Calculated results with some random noise added

crystal; symmetry; case; method; remark; result
HfZrO4; Pc; F on O's site next to Ta on Hf's site, an ordered alloy; approximate HSE06; -; Eb ((F_{O}-Ta_{Hf}) (q = +2) formed from F_{O} (q = +1) + Ta_{Hf} (q = +1), energy released on pairing) -0.37 eV
aluminium arsenide; -; C_{As}-V_{Al} complex; approximate HSE06; C_As–v_Al can rearrange into a lower defect; (2-/3-) level's depth below the conduction band minimum 0.68 eV
zincblende carborundum; -; N_{C}-V_{Si} complex; approximate HSE06; v_Si can rearrange into a lower defect; Eb ((N_{C}-V_{Si}) (q = +1) formed from N_{C} (q = +1) + V_{Si} (q = 0), energy released on pairing) 0.29 eV
rhombohedral lanthanum aluminum oxide; -; interstitial H diffusion, singly negative; approximate HSE06; -; migration barrier within the (0 0 1) plane 0.87 eV
monoclinic HfO2; P21/c; Ta on Hf's site next to interstitial N; approximate HSE06; "Ta_Hf–N_i(-2) can rearrange into a lower defect; Ta_Hf–N_i can rearrange into a lower defect; N_i(-3) can rearrange into a lower defect; the host may rearrange around N_i(-3); N_i can rearrange into a lower defect"; Eb ((Ta_{Hf}-N_{i}) (q = -2) formed from Ta_{Hf} (q = +1) + N_{i} (q = -3), energy released on pairing) 1.13 eV
InGaZnO4; P2/m; Ga on Zn's site next to W on In's site, an ordered alloy; approximate HSE06; -; Eb (neutral defects, energy released on pairing) -0.44 eV
rutile stannic oxide; P4_2/mnm; Nb_{Sn}-Zn_{Sn} complex; approximate HSE06; -; (+/0) level relative to the valence band maximum 0.65 eV
β-trisilicon tetranitride; -; Si_{N}-V_{N} complex; approximate HSE06; -; (+/0) level's depth below the conduction band minimum 4.15 eV
TaC; Fm-3m; Ru migration by the vacancy mechanism, rock-salt, on Ta's site, paired with a vacancy of Ta; approximate r2SCAN; The lowest form has the vacancy as far from the guest as the definition allows, so they may repel, and be kept together only by the definition; 3D migration energy barrier Em 4.61 eV
hexagonal boron nitride; -; Al_{B}-V_{B} complex; approximate HSE06; Al_B–v_B(0) has rearranged away from the named sites; (0/-) level relative to the valence band maximum 2.98 eV
gallium(III) nitride; -; In_{Ga}-Sc_{Ga} complex; approximate HSE06; -; Eb (n-type limit, EF = Ec, energy released on pairing) -0.1 eV
beta-gallia; C2/m; N_{O}-S_{O} complex; approximate HSE06; -; Eb (neutral defects, energy released on pairing) -0.16 eV
gallium(III) arsenide; -; Cu_{Ga}-Zn_{Ga} complex; approximate HSE06; -; Eb ((Cu_{Ga}-Zn_{Ga}) (q = -1) formed from Cu_{Ga} (q = 0) + Zn_{Ga} (q = -1), energy released on pairing) 0.26 eV
corundum (aluminium oxide); -; N_{O}-Si_{Al} complex; approximate HSE06; -; (3+/2+) level relative to the valence band maximum 0.59 eV
gallium(III) phosphide; -; Cd_{Ga}-V_{Ga} complex; approximate HSE06; "Cd_Ga–v_Ga can rearrange into a lower defect; v_Ga can rearrange into a lower defect"; Eb ((Cd_{Ga}-V_{Ga}) (q = -4) formed from Cd_{Ga} (q = -1) + V_{Ga} (q = -3), energy released on pairing) -0.19 eV
zinc(II) oxide; -; V_{O}-H_{i} complex; approximate HSE06; the atom fills the vacancy; (3+/+) level relative to the valence band maximum 0.85 eV
aluminium nitride; -; C_{N}-S_{N} complex; approximate HSE06; -; Eb (neutral defects, energy released on pairing) 4.46 eV
cubic yttrium(III) oxide; Ia-3; F_{O}-N_{O} complex; approximate HSE06; F_O–N_O(+5) may not be converged; Eb ((F_{O}-N_{O}) (q = +5) formed from F_{O} (q = +1) + N_{O} (q = +4), energy released on pairing) -1.36 eV
diamond cubic Si; Fd-3m; Ge on Si's site next to interstitial Ni; approximate HSE06; Ge_Si–Ni_i(0) is lower with its parts further apart; Eb (EF = Ev + Eg/2, energy released on pairing) -0.53 eV
ordered zincblende InGaAs2; -; interstitial Br diffusion, singly negative; approximate HSE06; -; migration barrier within the (0 0 1) plane 1.13 eV
A-type lanthanum(III) oxide; -; Si_{La}-Si_{La} complex; approximate HSE06; the host may rearrange around Si_La–Si_La(-2); (0/2-) level relative to the valence band maximum 5.03 eV
monoclinic zirconium oxide; -; interstitial H diffusion, singly positive; approximate r2SCAN; -; migration barrier within the (1 0 0) plane 0.52 eV
α-quartz SiO2; P3221; Al on Si's site next to C on O's site; approximate HSE06; Al_Si–C_O(0) has rearranged away from the named sites; Eb (EF = Ev + Eg/2, energy released on pairing) -0.5 eV
bixbyite indium sesquioxide; -; Mo_{In}-V_{In} complex; approximate HSE06; the host may rearrange around Mo_In–v_In(+3); Eb ((Mo_{In}-V_{In}) (q = +3) formed from Mo_{In} (q = +3) + V_{In} (q = 0), energy released on pairing) 1.4 eV